The following values are all machine-learning estimates of the named functional's results, rather than calculations or measurements. Some random noise has been added.

Surrogate r2SCAN | an extra Pd atom between lattice sites at the IrGe/SiGe(110) interface (remark: an idealized interface) | interface segregation energy (referenced to the dopant inside the semiconductor, negative if the best interface site attracts it) | -1.6 eV
For Ge on a host lattice site at the Ga/Si(001) interface (remark: an idealized interface), the surrogate r2SCAN bulk-to-interface transfer energy (dopant energy at the best interface site minus that in the semiconductor) is 0.00 eV.
The segregation energy per dopant atom for the Al_Si substitutional defect at the buried interface of Pd (fcc)-covered Si(111) (remark: an idealized interface), according to surrogate r2SCAN, is -1.9 eV.
System: interstitial B at the interface between ScRh3 and Si(110) (remark: an idealized interface); functional: surrogate r2SCAN; dopant segregation energy (positive if the dopant prefers the semiconductor interior to every interface site): -3.63 eV.
For the PdH (relaxed from COD 1539199)/Ge(110) heterointerface hosting one Cl atom in an interstitial position (remark: an idealized interface), the dopant segregation energy expected from surrogate r2SCAN is about -3.3 eV.
Density functional theory with surrogate r2SCAN puts the dopant segregation energy (positive if the dopant prefers the semiconductor interior to every interface site) for the ZrNi3 (relaxed from COD 1523228)/Si(001) heterointerface hosting a single Au interstitial (remark: an idealized interface) at about -2.19 eV.
The table lists the surrogate r2SCAN bulk-to-interface transfer energy (dopant energy at the best interface site minus that in the semiconductor) for YGe (CrB type) on Si(001) with the B_i defect at the interface (remark: an idealized interface) as about -2.98 eV.
Question: For Sn substituting for Si at the interface of Si(001) with an overlayer of amorphous La0.8Si0.2O1.6 (remark: an idealized interface; a learned potential made the glass), what is the segregation energy per atom (most stable interface position minus a position inside the semiconductor) in surrogate r2SCAN? Answer: 0.29 eV.
